amorphous La50B44Si6 oxide by ML-r2SCAN with HSE06's shift (remark: a learned potential made the glass; this method failed a lab check) → refractive index at 633 nm 1.85
amorphous silicon yttrium lanthanum oxynitride (Y/(Si+Y+La) = 0.15, La/(Si+Y+La) = 0.06, N/(N+O) = 0.32) by ML-r2SCAN with HSE06's shift (remark: a learned potential made the glass; this method failed a lab check) → refractive index at 633 nm 1.78
amorphous Si66Nb34 oxide by ML-r2SCAN with HSE06's shift (remark: a learned potential made the glass; this method failed a lab check) → refractive index at 633 nm 1.68
amorphous W37Zn24Ge22Ag17 oxide by ML-r2SCAN with HSE06's shift (remark: a learned potential made the glass; this method failed a lab check) → refractive index at 633 nm 1.93
amorphous Al45La37Si18 oxide by ML-r2SCAN with HSE06's shift (remark: a learned potential made the glass; this method failed a lab check) → refractive index at 633 nm 1.80
a-Si0.72Y0.21Al0.07O1.86 by ML-r2SCAN with HSE06's shift (remark: a learned potential made the glass; this method failed a lab check) → refractive index at 633 nm 1.60
amorphous hafnium boron oxynitride (B/(Hf+B) = 0.16, N/(N+O) = 0.41) by ML-r2SCAN with HSE06's shift (remark: a learned potential made the glass; this method failed a lab check) → refractive index at 633 nm 2.34
a-In0.89Sn0.07Hf0.04O1.55 by ML-r2SCAN with HSE06's shift (remark: a learned potential made the glass; this method failed a lab check) → refractive index at 633 nm 2.14
amorphous P62C31H7 at 2.535 g/cm³ by ML-r2SCAN with HSE06's shift (remark: a learned potential made the glass; this method failed a lab check) → refractive index at 633 nm 3.1
a-In0.95P0.05O1.55 by ML-r2SCAN with HSE06's shift (remark: a learned potential made the glass; this method failed a lab check) → refractive index at 633 nm 2.11
a-Si0.56Ti0.25La0.1Al0.09O1.91 by ML-r2SCAN with HSE06's shift (remark: a learned potential made the glass; this method failed a lab check) → refractive index at 633 nm 1.73
amorphous Si61La31Mg5B3 oxide by ML-r2SCAN with HSE06's shift (remark: a learned potential made the glass; this method failed a lab check) → refractive index at 633 nm 1.70